Machine-learning estimates, not calculations

P-3m1 Co2AlSi2(11-20) on Pnma Co2Si(101) by surrogate r2SCAN+rVV10 → separation work 4.7 J/m^2
cobalt(0001) (P63/mmc)/Cu3Al(001) (Pmmn) by surrogate r2SCAN+rVV10 → separation work 3.8 J/m^2
TbMg(100) (Pm-3m)/La3TaO7(001) (Cmcm) by surrogate r2SCAN+rVV10 (remark: this method failed a lab check: work of separation) → separation work 2.1 J/m^2
niobium diantimonide (10-1) (C2/m)/palladium silicide (11-21) (P-62m) by surrogate r2SCAN+rVV10 → separation work 1.7 J/m^2
Ti2AlN(0001) (P63/mmc)/indium monoselenide (0001) (P63/mmc) by surrogate r2SCAN+rVV10 (remark: this method failed a lab check: work of separation) → separation work 2.3 J/m^2
silver subfluoride (01-11) (P-3m1)/tungsten diselenide (0001) (P63/mmc) by surrogate r2SCAN+rVV10 (remark: this method failed a lab check: work of separation) → separation work 0.7 J/m^2
aluminum(111)–K2NiF4-type strontium orthotitanate (001) interface by surrogate r2SCAN+rVV10 (remark: this method failed a lab check: a work of adhesion's change between two substrates) → ideal work of separation (W_sep) 1.1 J/m^2
P4/mmm NbIr(101) on Pm-3m NiAl(110) by surrogate r2SCAN+rVV10 → separation work 3.9 J/m^2